Machine-learning estimates, not calculations

cubic diamond (C), complex of a germanium atom occupying a carbon site and a Fe_i interstitial by surrogate HSE06 (remark: shallow levels aren't counted) → transition level above valence band (0/-1) 4.38 eV
monoclinic HfO2, Te on O's site next to W on Hf's site by ML-HSE06 (remark: shallow levels aren't counted) → transition level above valence band (-1/-2) 5.3 eV
Hf0.5Zr0.5O2 in hafnia's polar orthorhombic form, with Hf and Zr in alternate (001) planes, In on Zr's site next to Te on O's site by ML-predicted HSE06 (remark: shallow levels aren't counted) → +5/+3 charge-state transition energy above the VBM 1.06 eV
diamond-cubic Ge (space group Fd-3m), substitutional P on the Ge sublattice beside O on the Ge site by ML-HSE06 (remark: shallow levels aren't counted) → +1/0 level, VBM-referenced 0.46 eV
α-quartz SiO2, complex of phosphorus on the silicon site and an extra, interstitial hydrogen atom by ML-predicted HSE06 (remark: shallow levels aren't counted) → 0/-2 level relative to the VBM 7.21 eV
silicon, one Ag atom in place of a host Si atom paired with one Se atom in place of a host Si atom at nearest-neighbour distance by ML-predicted HSE06 (remark: shallow levels aren't counted) → transition level above valence band (0/-1) 0.96 eV
theta-Al2O3, complex of an indium atom occupying an aluminum site and an extra, interstitial carbon atom by surrogate HSE06 (remark: shallow levels aren't counted) → +3/+2 thermodynamic level (from VBM) 0.45 eV
wurtzite ZnO, Cl substituting for O next to P replacing an O atom by surrogate HSE06 (remark: shallow levels aren't counted) → position of the +1/0 level above the VBM 1.13 eV
monoclinic ZrO2 (space group P21/c), N_O substitutional defect paired with the In_Zr substitutional defect at nearest-neighbour distance by ML-predicted HSE06 (remark: shallow levels aren't counted) → transition level above valence band (+1/-2) 2.14 eV
4H-SiC, first-neighbour pair formed by a vacancy on the C sublattice and an extra F atom between lattice sites by ML-estimated HSE06 (remark: shallow levels aren't counted) → 0/-1 charge-state transition energy above the VBM 2.34 eV
InGaZnO4 (space group P2/m), interstitial Be next to interstitial Mn, an ordered alloy by ML-estimated HSE06 (remark: shallow levels aren't counted) → +6/+5 level relative to the VBM 0.04 eV
wurtzite GaN, Cl_N-Te_N pair by ML-estimated HSE06 (remark: shallow levels aren't counted) → +3/+1 level, VBM-referenced 2.62 eV
hafnon, HfSiO4, complex of La on the Hf site and a V_Hf vacancy by ML-predicted HSE06 (remark: shallow levels aren't counted) → ε(+1/0) − E_V 0.73 eV
2H-MoS2, B_Mo-La_Mo pair by ML-estimated HSE06 (remark: shallow levels aren't counted) → -1/-2 ionization level above the VBM 0.81 eV
bixbyite In2O3 (space group Ia-3), Y_In-V_In pair by surrogate HSE06 (remark: shallow levels aren't counted) → thermodynamic charge transition level (+1/0) from the valence band 0.85 eV
c-BAs, fluorine at an arsenic site paired with an extra, interstitial nickel atom by estimated HSE06 (remark: shallow levels aren't counted) → transition level above valence band (+1/0) 0.65 eV